Estimates for ideal, clean interfaces

1. cubic V3Sn(100)/ferroelectric orthorhombic HfO2(110) interface: surrogate r²SCAN+rVV10 (remark: this method failed a lab check: work of separation) interfacial work of separation 2.63 J/m²
2. CrB-type TaB(111)/body-centered tetragonal In(001) interface: surrogate r²SCAN+rVV10 interfacial work of separation 2.4 J/m²